README: all listed values are machine-learned estimates of what the stated method would give and should not be cited as calculations or measurements. Some random noise has been added.

Checked the ML-HSE06 interstitial-to-cluster binding energy for Ge containing one Hf atom in an interstitial position attached to a complex of one vacancy and three Bi on adjoining lattice sites (remark: all defects neutral) and got about 1.6 eV.
Going by ML-HSE06, the binding energy (separated minus paired, all defects neutral) for the Ta_Ge substitutional defect adjacent to the Br-on-Si substitution in SiGe, ordered as zinc blende (the real alloy is random) should be about 1.46 eV.
Evaluating the complex binding energy (sum of the two neutral formation energies minus that of the neutral pair) for a complex of substitutional Na and one Nb atom in an interstitial position at nearest-neighbour separation in Ge (Fd-3m) with ML-HSE06 gives 2.7 eV.
With the ML-HSE06 functional, the total complex binding energy (summed formation energies of the neutral constituents minus that of the neutral cluster) for a vacancy with one Te and two Se on neighbouring lattice sites in silicon works out to 8.48 eV.
